V$_2$Cu$_5$Ni$_3$Sn$_{10}$ [#225]; ML-r²SCAN; bulk modulus B: 99 GPa
MoFeSr3O7 [No. 107]; ML-r2SCAN+U; bulk modulus B: 133 GPa
VPtAl [#10]; ML-LDA; bulk modulus B: 211 GPa
MnSb$_2$O$_6$Te [#15]; ML-r2SCAN+U; bulk modulus B: 39.5 GPa
ZrGa$_2$SiN$_4$ [#121]; ML-GGA-PBEsol; bulk modulus B: 188 GPa
FeZrNbO$_6$ [#102]; ML-r2SCAN+U; bulk modulus B: 212 GPa
Pd$_6$InSb [#123]; ML-r²SCAN; bulk modulus B: 163 GPa
Ba$_4$Cu$_5$Ag [#160]; ML-r²SCAN; bulk modulus B: 23.8 GPa